ML-r²SCAN predicts that a crystalline V3NbC4 gate electrode on a-Al2O3, with 7 interfacial O atoms per nm² (remark: a learned potential made the glass) has a rigid work of separation of 2.0 J/m2. ML-r²SCAN gives monoclinic Ca15Dy2S16Zn3 (P2_1/m) an incompressibility of 61 GPa. ML-r²SCAN gives the (10-10) hexagonal GePdSe2 surface (P6_3/m) an ionization energy of 5.3 eV. ML-r2SCAN+rVV10 predicts that Te8AsWBr6O5 (P1) has an elastic shear modulus of 7 GPa. ML-r²SCAN gives the (20-21) hexagonal GePt2 surface (P-62m) a surface energy σ of 1.3 J/m2. ML-r²SCAN gives Y3ZnGe2 (P6422) a plasma energy ħω_p of 2.0 eV. ML-r2SCAN with HSE06 band edges predicts that F-terminated diamond (100) with a Ca2In overlayer (remark: this method failed a lab check) has an n-type barrier height of 0.5 eV. ML-r²SCAN predicts that monoclinic As2BCaLiO8 (P2_1/m) has an estimated band-gap energy of 4.8 eV. ML-r²SCAN predicts that orthorhombic Al2GaNiRu2Y3 (Amm2) has an enthalpy of formation of -0.6 eV/atom. ML-r²SCAN predicts that orthorhombic Ba6MgZn5 (Cmmm) has an enthalpy of formation of -0.1 eV/atom. ML-r²SCAN predicts that La5AsS4 (Immm) has an estimated band-gap energy of 0.0 eV. ML-HSE06 gives a-Te-Se-Ge-Sb (18 at.% Se, 8 at.% Ge and 6 at.% Sb, balance Te) (remark: a learned potential made the glass) an estimated energy gap excluding band tails of 1.3 eV.